AgMg(110) on KBr(110) (rock salt structure) was studied in ML-r2SCAN+rVV10 with HSE06 band edges, where its n-SBH equals 1.82 eV.